the ZrRuSi/6H-SiC(0001) interface was studied in ML-r²SCAN with HSE06 band edges (remark: this method failed a lab check), where its electron barrier equals 0.94 eV. Within ML-r²SCAN+U, a (21-1)-oriented GaFeGd2O6 surface (P21/c) is found to have an ionization energy of 6.02 eV.